Machine-learning estimates, not calculations

Crystal  Method  Remark  Result
film of P-3m1 Hf2N2S(0001) on P4/nmm BaZrN2(001)  ML-r²SCAN+rVV10  -  work per unit area to separate the interface into two free surfaces 0.82 J/m^2
film of Fm-3m ThSe(100) on Fm-3m RbF(100)  ML-r²SCAN+rVV10  this method failed a lab check: work of separation  work per unit area to separate the interface into two free surfaces 0.42 J/m^2
film of Fm-3m Pt(100) on P-3m1 MgI2(0001)  ML-r²SCAN+rVV10  this method failed a lab check: work of separation  work per unit area to separate the interface into two free surfaces 0.59 J/m^2
film of Cmc2_1 MoP2(111) on Fm-3m Pd(100)  ML-r²SCAN+rVV10  -  work per unit area to separate the interface into two free surfaces 3.52 J/m^2
R-3m Ti8C5(01-12) on P6/mmm AlB2(10-12)  ML-r²SCAN+rVV10  -  work per unit area to separate the interface into two free surfaces 3.58 J/m^2
film of R-3m SrSn2As2(0001) on P6/mmm LaZn5(10-10)  ML-r²SCAN+rVV10  -  work per unit area to separate the interface into two free surfaces 1.28 J/m^2
C(001) (diamond type) covered by Al(111)  ML-r²SCAN+rVV10  this method failed its lab check  reversible work per unit area to separate the interface into two free surfaces 2.85 J/m^2
film of P4/mmm NbRu(101) on P4/mbm Mo3B2(110)  ML-r²SCAN+rVV10  -  work per unit area to separate the interface into two free surfaces 5.5 J/m^2
I4/m Ti5Te4(110) on R-3 ZnSnF6(01-12)  ML-r²SCAN+rVV10  this method failed a lab check: work of separation  work per unit area to separate the interface into two free surfaces 0.58 J/m^2
film of P4/mmm FeNi(001) on I-42d CuBS2(101)  ML-r²SCAN+rVV10  this method failed a lab check: work of separation  work per unit area to separate the interface into two free surfaces 2.68 J/m^2
Rh(001) on ZnTiO3(0001) (ilmenite structure)  ML-r²SCAN+rVV10  this method failed a lab check: a work of adhesion's change between two substrates  reversible work per unit area to separate the interface into two free surfaces 1.56 J/m^2
P-3m1 TiTe2(0001) on Fm-3m Na2S(111)  ML-r²SCAN+rVV10  this method failed a lab check: work of separation  work per unit area to separate the interface into two free surfaces 0.27 J/m^2
film of P4_2/mnm GeO2(100) on R3c LiTaO3(11-20)  ML-r²SCAN+rVV10  -  work per unit area to separate the interface into two free surfaces 2.73 J/m^2
film of Cmcm DyCl3(010) on R-3 CaSnO3(10-14)  ML-r²SCAN+rVV10  -  work per unit area to separate the interface into two free surfaces 0.45 J/m^2
film of Fd-3m LaNi2(110) on Fm-3m Au(111)  ML-r²SCAN+rVV10  -  work per unit area to separate the interface into two free surfaces 2.94 J/m^2
film of F-43m ZnS(110) on P-31m BaSb2O6(10-11)  ML-r²SCAN+rVV10  -  work per unit area to separate the interface into two free surfaces 0.76 J/m^2
R-3c InF3(01-12) on P21/c LaTaO4(001)  ML-r²SCAN+rVV10  -  work per unit area to separate the interface into two free surfaces 1.2 J/m^2
film of P4/nmm TaMoN(001) on Pmna PdP2O6(010)  ML-r²SCAN+rVV10  this method failed a lab check: work of separation  work per unit area to separate the interface into two free surfaces 1.58 J/m^2
P-3m1 Er2O2Se(0001) on P-4m2 CdZnTe2(001) [zincblende (100)]  ML-r²SCAN+rVV10  -  work per unit area to separate the interface into two free surfaces 0.42 J/m^2
Pnma IrGe(101) on Fm-3m Co2FeAl(111)  ML-r²SCAN+rVV10  -  work per unit area to separate the interface into two free surfaces 3.82 J/m^2
P63/mmc Zr(10-10) on Fm-3m Pd(100)  ML-r²SCAN+rVV10  -  work per unit area to separate the interface into two free surfaces 5.37 J/m^2
film of Fm-3m Pt(111) on Cmm2 V2MoO8(010)  ML-r²SCAN+rVV10  this method failed a lab check: work of separation  work per unit area to separate the interface into two free surfaces 1.25 J/m^2
film of Fm-3m GeTe(111) on Fm-3m Cs2PtCl6(111)  ML-r²SCAN+rVV10  -  work per unit area to separate the interface into two free surfaces 0.25 J/m^2
film of Fm-3m ZrO2(111) on R-3 CaSnO3(0001)  ML-r²SCAN+rVV10  -  work per unit area to separate the interface into two free surfaces 0.6 J/m^2
film of P6_3/mmc Ru(0001) on I-42m V3S(101)  ML-r²SCAN+rVV10  -  work per unit area to separate the interface into two free surfaces 4.43 J/m^2
film of P6_3/m Nb3S4(10-10) on P-3m1 HfSe2(0001)  ML-r²SCAN+rVV10  this method failed a lab check: work of separation  work per unit area to separate the interface into two free surfaces 1.04 J/m^2
P-3m1 TiSe2(0001) on P63/mmc Lu(10-11)  ML-r²SCAN+rVV10  -  work per unit area to separate the interface into two free surfaces 3.04 J/m^2
MnP-type IrSi(011) covered by Pb(111)  ML-r²SCAN+rVV10  this method has passed no lab check, and failed one on pairs that react  reversible work per unit area to separate the interface into two free surfaces 1.53 J/m^2
film of Pnma ZrGe(001) on R-3m Tl2O(0001)  ML-r²SCAN+rVV10  this method failed a lab check: work of separation  work per unit area to separate the interface into two free surfaces 0.82 J/m^2
film of I4_1/amd WB(112) on P4_2/mnm GeO2(100)  ML-r²SCAN+rVV10  this method failed a lab check: work of separation  work per unit area to separate the interface into two free surfaces 1.66 J/m^2
film of R-3m KBiS2(10-14) on R-3 ZnPtF6(01-12)  ML-r²SCAN+rVV10  -  work per unit area to separate the interface into two free surfaces 0.58 J/m^2
film of I-42d CdSiAs2(110) on Fm-3m LuN(100)  ML-r²SCAN+rVV10  -  work per unit area to separate the interface into two free surfaces 0.66 J/m^2